All values below are estimates from a machine-learned model of what the named method would give, not calculations or measurements. Some random noise has been added.

The ML-HSE06 number for the pair dissociation energy (energy needed to split the neutral pair into isolated neutral defects) of a single H adatom with the Si-on-Mo substitution as its nearest neighbour in monolayer MoSe2 is about 1.9 eV.
[ML-HSE06] The pair dissociation energy (energy needed to split the neutral pair into isolated neutral defects) for the nearest-neighbour pair of Ti at an interstitial site and an interstitial Ag atom in GaN (P63mc) is about 1.6 eV.
Applied to a defect pair in ZnO with an extra Li atom between lattice sites next to the Bi_O substitutional defect, ML-HSE06 gives the pair binding energy (energy of the isolated neutral defects minus that of the neutral pair) as 1.0 eV.
Here the defect-pair binding energy (all species neutral, positive for attraction) for a pair of adjacent defects in bulk 2H-MoS2 comprising the Zn-on-Mo substitution and P occupying one S site is given by ML-HSE06 as 0.45 eV.
We consider the F interstitial at the In (body-centred tetragonal)/Ge(001) interface (remark: an idealized interface), for which the ML-r2SCAN segregation energy (minimum dopant energy over interface sites minus its energy within the semiconductor) is -1.3 eV.
Using ML-r2SCAN, we find that the work of separation (relaxed separated slabs minus the joined interface, per unit area, with the impurity on its preferred side) for an interface holding a sheet density of 1.2e15 F atoms per cm² between AgMg(110) and Mg-ended MgB2(0001) (aluminium diboride structure) (remark: not checked against measurements) is 0.2 J/m2.
The ML-r2SCAN prediction for the dopant segregation energy (positive if the dopant prefers the semiconductor interior to every interface site) of substitutional Ge on the Si site at the interface of Y2Au (relaxed from COD 2018284) on Si(001) (remark: an idealized interface) is -0.21 eV.
ML-HSE06 | one O atom in place of a host N atom next to Mn at an interstitial site in wurtzite GaN | neutral complex binding energy | 1.1 eV
For Y substituting for In in the first coordination shell of N at a site normally held by As in In0.5Ga0.5As, with In and Ga in alternate (001) planes (the real alloy is mostly random), the pair binding energy (energy of the isolated neutral defects minus that of the neutral pair) at the ML-HSE06 level of theory is about 0.9 eV.
This section concerns an interface between amorphous Ta0.7Ga0.3O2.2 and Si(001) containing the Cu interstitial (remark: an idealized interface; a learned potential made the glass), whose segregation energy (minimum dopant energy over interface sites minus its energy within the semiconductor) in ML-r2SCAN is about -0.84 eV.
For a system consisting of a complex of As at a site normally held by Si and the Au_Si substitutional defect at nearest-neighbour separation in SiGe, ordered as zinc blende (the real alloy is random), the ML-HSE06 pair binding strength (energy by which the neutral pair lies below its separate neutral constituents) is 1.0 eV.
